## CuS2 (space group Pbcn)
ML-r2SCAN results
isochoric specific heat at 298 K: 0.534 J/(g K)

## GdScTeO6 (space group P-31c)
ML-r2SCAN results
isochoric specific heat at 298 K: 0.394 J/(g K)

## B2Be2Mn2SiV (space group #156)
ML-r2SCAN results
isochoric specific heat at 298 K: 0.628 J/(g K)

## In2IrPd13Si2 (space group #47)
ML-r2SCAN results
isochoric specific heat at 298 K: 0.229 J/(g K)

## ScWN3 (space group P21/m)
ML-r2SCAN results
isochoric specific heat at 298 K: 0.326 J/(g K)

## YScAl2O6 (space group Pmc21)
ML-r2SCAN results
isochoric specific heat at 298 K: 0.627 J/(g K)

## Bi2IO4Sc (space group #123)
ML-r2SCAN results
isochoric specific heat at 298 K: 0.259 J/(g K)

## Al5C3Si4Ti3 (space group #92)
ML-r2SCAN results
isochoric specific heat at 298 K: 0.675 J/(g K)

## Ba3Ca2Si5O15 (space group P-421m)
ML-r2SCAN results
isochoric specific heat at 298 K: 0.494 J/(g K)

## As3F6NO3 (space group #64)
ML-r²SCAN+rVV10 results
isochoric specific heat at 298 K: 0.602 J/(g K)

## barium titanium tantalum oxide (Ba7Ti2Ta4O21) (space group #166)
ML-r2SCAN results
isochoric specific heat at 298 K: 0.322 J/(g K)

## hafnium vanadium selenide (Hf3V5Se5) (space group #10)
ML-r2SCAN results
isochoric specific heat at 298 K: 0.254 J/(g K)

## Ca2Cu(OH)6 (space group P21/c)
ML-r2SCAN results
isochoric specific heat at 298 K: 0.907 J/(g K)

## indium tin selenide (In2Sn3Se6) (space group #166)
ML-r²SCAN+rVV10 results
isochoric specific heat at 298 K: 0.251 J/(g K)

## ZnSiO3 (zinc metasilicate) (space group #148)
ML-r2SCAN results
isochoric specific heat at 298 K: 0.585 J/(g K)

## scheelite-type strontium chromate(VI)
ML-r2SCAN results
isochoric specific heat at 298 K: 0.548 J/(g K)

## barium strontium platinum oxide (BaSrPtO3) (space group #14)
ML-r2SCAN results
isochoric specific heat at 298 K: 0.277 J/(g K)

## Si15H29C5S3O9 (space group #2)
ML-r²SCAN+rVV10 results
isochoric specific heat at 298 K: 1.00 J/(g K)

## GaPO4 (gallium(III) phosphate) (space group #12)
ML-r²SCAN+U results
isochoric specific heat at 298 K: 0.579 J/(g K)

## calcium copper phosphide (CaCu7P12) (space group #148)
ML-r2SCAN results
isochoric specific heat at 298 K: 0.514 J/(g K)

## CeCuKS2Se2Y (space group #2)
ML-r²SCAN+rVV10 results
isochoric specific heat at 298 K: 0.343 J/(g K)

## CHf3O4 (space group #63)
ML-r²SCAN+U results
isochoric specific heat at 298 K: 0.248 J/(g K)

## Ti-V-Ga compound TiV5Ga2 (space group #115)
ML-r2SCAN results
isochoric specific heat at 298 K: 0.420 J/(g K)

## magnesium manganese telluride (Mg2MnTe3) (space group #9)
ML-r²SCAN+rVV10 results
isochoric specific heat at 298 K: 0.292 J/(g K)

## magnesium mercury oxide (Mg2HgO4) (space group #88)
ML-r2SCAN results
isochoric specific heat at 298 K: 0.434 J/(g K)

## MnPtCrO6 (space group C2/c)
ML-r²SCAN+U results
isochoric specific heat at 298 K: 0.406 J/(g K)

## Ca-Mg-Bi compound CaMgBi6 (space group #150)
ML-r²SCAN+rVV10 results
isochoric specific heat at 298 K: 0.150 J/(g K)

## AgHfKS2Se (space group #11)
ML-r²SCAN+rVV10 results
isochoric specific heat at 298 K: 0.299 J/(g K)

## As3Co6In5S5Se2 (space group #44)
ML-r2SCAN results
isochoric specific heat at 298 K: 0.329 J/(g K)

## As2O7Sb (space group #4)
ML-r²SCAN+U results
isochoric specific heat at 298 K: 0.471 J/(g K)

## GeNZr3 (space group #63)
ML-r2SCAN results
isochoric specific heat at 298 K: 0.308 J/(g K)

## titanium cobalt boride (Ti2Co21B6) (space group #225)
ML-r2SCAN results
isochoric specific heat at 298 K: 0.434 J/(g K)